{"formula": "CuMnSeS", "sg": "R3m", "xc": "ML-r²SCAN", "bulk elastic modulus [GPa]": 63}
{"formula": "Au2VSb", "sg": "Pmmn", "xc": "ML-r²SCAN+rVV10", "bulk elastic modulus [GPa]": 112}
{"formula": "Y2Al2Ge3", "sg": "C2/m", "xc": "ML-r²SCAN", "bulk elastic modulus [GPa]": 77}
{"formula": "Al17Si2P17", "sg": "P-421c", "xc": "ML-r²SCAN", "bulk elastic modulus [GPa]": 88}
{"formula": "Zr2Sn3", "sg": "P4/mbm", "xc": "ML-r²SCAN", "bulk elastic modulus [GPa]": 94}
{"formula": "SrCa2Au3", "sg": "P4/mmm", "xc": "ML-r²SCAN", "bulk elastic modulus [GPa]": 50.7}
{"formula": "ScAgSe2", "sg": "P-421m", "xc": "ML-r²SCAN", "bulk elastic modulus [GPa]": 66}
{"formula": "Pt2SnVSe6", "sg": "Pmn21", "xc": "ML-r²SCAN", "bulk elastic modulus [GPa]": 61}
{"formula": "Zr3Cu3Ga2", "sg": "Pmmm", "xc": "ML-r²SCAN", "bulk elastic modulus [GPa]": 124}
{"formula": "Na2CdGeS4", "sg": "P1", "xc": "ML-r²SCAN", "bulk elastic modulus [GPa]": 28.6}
{"formula": "Na2MgZnF6", "sg": "P21/c", "xc": "ML-r²SCAN", "bulk elastic modulus [GPa]": 79}
{"formula": "YCaAgGe3", "sg": "Fmmm", "xc": "ML-r²SCAN", "bulk elastic modulus [GPa]": 71}